formula & symmetry & case & functional & remark & result \\
\hline
HgCuPS$_{4}$ & Pna2$_{1}$, no. 33 & - & ML-HSE06 with spin-orbit coupling where it matters, averaged at 300 K, over all directions & - & average effective mass of holes with the HSE06 hybrid functional 1.2 m_e \\
amorphous Ge$_{11}$As$_{16}$S$_{73}$ (at.%) & - & - & an ML model of a learned potential & - & density 2.5 g cm⁻³ \\
Zn$_{2}$LiRbO$_{3}$ & P4$_{2}$/mnm, no. 136 & - & ML-r2SCAN & without LO-TO splitting & highest optical phonon frequency at Γ 643 cm-1 \\
BiMo3Te3 & Imma & Te and Mo on each other's sites, charge: 0 & ML-r2SCAN & - & formation energy of a pair of neighbouring anti-site defects 4.8 eV \\
Rb$_{2}$CaS$_{2}$ & I4$_{1}$/amd, no. 141 & (112) surface & ML-r2SCAN & - & ionization energy 3.3 eV \\
Fm-3m NaF(100) on R-3c Ga2O3(0001) & - & - & ML-r2SCAN+rVV10 with HSE06 band edges & - & valence-band edge of the film above that of the substrate -2.2 eV \\
amorphous Si66Mo34 oxide & - & - & ML-r2SCAN+rVV10 & a learned potential made the glass & density 3.1 g cm⁻³ \\
SnKRbO$_{3}$ & C2/c, no. 15 & - & ML-r2SCAN & - & conduction-band effective mass 0.4 m_e \\
LaNi$_{2}$ (111) [Fd$\bar{3}$m]/Ti$_{3}$Ge (110) [I$\bar{4}$] & - & - & ML-r2SCAN+rVV10 & this method failed a lab check & work per unit area to separate the interface into two free surfaces 2.8 J/m² \\
AuCu on Si(111) & - & - & ML-r2SCAN & - & specific interfacial energy 0.6 J/m² \\
Sc$_{11}$Bi$_{12}$AcO$_{36}$ & P1, no. 1 & V$_\text{Sc}$, in the growth that favours it most & ML-r2SCAN with HSE06 band edges & further charges may be stable & ΔH$_{f}$ (E$_{F}$ = E$_{VBM}$ + E$_{g}$/2) 0.3 eV \\
hafnium germanate & P2/c, no. 13 & - & ML-r2SCANh & - & static relative permittivity 17 \\
CdSr$_{3}$O$_{4}$ & Pm$\bar{3}$m, no. 221 & - & ML-r2SCAN+rVV10 & - & G-modulus 60 GPa \\
BaAu$_{2}$P$_{4}$ (001) [Fddd]/CuGaSe$_{2}$ (110) [I$\bar{4}$2d], lattice match 2 & - & - & ML-r2SCAN+rVV10 with HSE06 band edges & - & valence-band edge of the film above that of the substrate 0.2 eV \\
KNb$_{0.75}$Ta$_{0.25}$O$_{3}$/AgNb$_{0.5}$Ta$_{0.5}$O$_{3}$ heterojunction, coherently strained to (001)-oriented SrTiO$_{3}$ & - & - & an ML model of a dielectric-dependent hybrid + spin-orbit coupling & this method failed a lab check & conduction-band edge of the second layer above that of the first layer 0.3 eV \\
CaGaBO$_{3}$F$_{2}$ & P$\bar{6}$2c, no. 190 & - & ML-HSE06 & - & estimated E$_{gap}$ 7.0 eV \\
Al$_{2}$Mo$_{2}$LiB$_{2}$ & Cmmm, no. 65 & - & ML-r2SCAN & - & electrical resistivity at 300 K 23 μΩ-cm \\
C$_{15}$H$_{12}$CoN$_{6}$O$_{3}$ & P$\bar{1}$, no. 2 & - & ML-r2SCAN+rVV10 & - & conduction-band effective mass 10 m_e \\
PuGeSnO$_{6}$ & P$\bar{3}$1c, no. 163 & - & ML-r2SCAN & - & ΔE$_{f}$ -2.3 eV per atom \\
InSb$_{0.125}$P$_{0.875}$/In$_{0.1875}$Ga$_{0.8125}$As$_{0.8125}$P$_{0.1875}$ heterojunction, coherently strained to (001)-oriented InP & - & - & ML-HSE06 + spin-orbit coupling & this method failed a lab check & valence-band edge of the first layer above that of the second layer -0.2 eV \\
amorphous SiO2/HfO2 with an oxide layer of 75% Lu and 25% Bi & - & - & ML-r2SCAN & a learned potential made the glass; this method failed a lab check; the HfO2 is largely crystalline & ΔV$_{T}$ -0.41 V \\
Ir$_{3}$TaCa$_{2}$ & P6$_{3}$/mmc, no. 194 & - & ML-r2SCAN & - & ΔE$_{f}$ -0.6 eV per atom \\
amorphous (TiO$_{2}$)$_{0.55}$(GeO$_{2}$)$_{0.307}$(Al$_{2}$O$_{3}$)$_{0.058}$(ZrO$_{2}$)$_{0.085}$ & - & - & ML-r2SCAN+rVV10 & a learned potential made the glass & density 4.0 g cm⁻³ \\
thallium in platinum at 600 K & - & - & ML-r2SCAN & - & ΔG$_{seg}$ at grain boundaries -0.4 eV \\